Approximate values: calculated results with some random noise added.

At the approximate r2SCAN meta-GGA level, the migration barrier E$_{m}$ in the [0 1 0] direction for Mg$_\text{i}$ diffusion in alumina (C2/m, #12, θ-phase, charge state +2) is about 0.5 eV.
Within the approximate HSE06 hybrid DFT approximation, the migration barrier for 3D diffusion for Au migration by the interstitial mechanism in SrTiO3 (I4/mcm, tetragonal, charge +3) (remark: r2SCAN's barrier changed by -0.31 eV from the smaller supercell to the larger, so it may not be converged in the cell's size) takes the value 2.6 eV.
Approximate HSE06 hybrid DFT predicts the migration barrier for 3D diffusion for As$_\text{i}$ diffusion in lithium tantalate (R3c, #161, rhombohedral, charge state +5) (remark: The lowest form's or the saddle's largest moves, in the smaller cell and then in HSE06, add up to over 0.8 Å, so HSE06's value is less sure) to be 2.66 eV.
Turning to F$_\text{i}$ diffusion in silicon carbide (F$\bar{4}$3m, #216, 3C, charge state -1) (remark: At the lowest form or the saddle a carrier is only weakly bound, and spreads over much of the supercell; At the highest saddle the closed shell isn't the lowest electronic state), the approximate HSE06 hybrid DFT migration barrier for 3D diffusion amounts to 3.18 eV.
